Estimated by a model fitted to DFT

formula; functional; remark; interfacial work of separation [J/m^2]
film of Ir(001) on GaN(10−10); ML-predicted r2SCAN+rVV10; this method failed its lab check; 3.02
Ga(010) on NbB(010) (CrB structure); ML-predicted r2SCAN+rVV10; this method has passed no lab check, and failed one on pairs that react; 3.35
P2/c MgWO4(110) on I4/mmm Ca4Bi2O(001); ML-predicted r2SCAN+rVV10; -; 0.61
P6/mmm MgB2(0001)/P-6m2 MoP(10-10) interface; ML-predicted r2SCAN+rVV10; -; 2.89
Pm-3m ScPt(110) on C2/m Sc2Si2O7(010); ML-predicted r2SCAN+rVV10; this method failed a lab check: work of separation; 1.56
P6_3/mmc LiO(0001)/I-42d CuAlSe2(110) interface; ML-predicted r2SCAN+rVV10; -; 0.6
Fddd TiSi2(111)/Pnma SrCaSi(100) interface; ML-predicted r2SCAN+rVV10; this method failed a lab check: work of separation; 1.44
Pm-3m TbHg(100)/Fd-3m Ti2C(100) interface; ML-predicted r2SCAN+rVV10; -; 2.5
P6_3/m Ba4Ta2O9(0001)/P6_3mc AlN(0001)A interface; ML-predicted r2SCAN+rVV10; -; 1.47
C2/m TiO(001)/Fm-3m DyH2(110) interface; ML-predicted r2SCAN+rVV10; -; 2.28
C2/m CuAl(001)/P2_1/c As2S3(010) interface; ML-predicted r2SCAN+rVV10; this method failed a lab check: work of separation; 1.06
P4/mmm FePt(001)/P6/mmm TaB2(10-12) interface; ML-predicted r2SCAN+rVV10; -; 4.39